{"compound": "junction between In0.3125Ga0.6875Sb and In0.0625Al0.9375As0.375Sb0.625, coherently strained to (001)-oriented GaSb", "method": "ML-HSE06 + SOC", "remark": "this method failed a lab check", "conduction band lineup (In0.0625Al0.9375As0.375Sb0.625 measured from In0.3125Ga0.6875Sb) [eV]": 0.37}